SrCaMgAsP [Cmc21], at 300 K by ML-r2SCAN+rVV10 -> constant-volume heat capacity 1.51 MJ/(m³ K)